Learned estimates of DFT results for real and hypothetical materials (not calculations):

Crystal	Space group	Method	Free-carrier plasma frequency [eV]
FePd₆Al	Cmmm	ML-r2SCAN meta-GGA	4.26